Estimates, from a fitted model

For each compound: ML-estimated thermal conductivity λ [W/(m K)]; ML-estimated Young's modulus [GPa]; ML-estimated atomic volume Ω [Å³]
Be4C6Li6O19 is 3.1 80 9.6
GeO4Pt is 21 280 10.2
Fe2KSe2 is 1.4 46 22
BiHOSe is 1.1 52 16.9
Cu3MoO6 is 2.3 100 12.5
Br2CuLaS is 0.71 47 26
Fe5Gd3Hf3O24Sr6 is 2.4 180 13.0
BaO3 is 1.6 64 15.6
B3BiO10Zn4 is 1.9 100 11.3
Ga2LuPd2 is 23 90 17.4
KY(MoO4)2 is 3.1 67 14.6
Cs3Se4V is 0.61 16 39
LiY0.22Lu0.78F4 [I41/a] is 4.0 90 11.7
CeGe2P8Rb10Zn is 0.77 28 32
Cd2Sn is 38 43 26
In3Na is 53 31 26
As5BaBe2Cr3 is 3.1 110 18.0
BaO4P is 2.5 70 15.0
AsSc12 [R-3m] is 4.4 90 24
Ca0.8La0.2FeAs2 is 1.7 110 19.3
BeBr2Cu2F12 is 1.3 27 14.4
Cr2NdTe4 is 1.2 72 26
GdGeNi is 10 130 18.1
GaSb0.55As0.45 is 12 90 26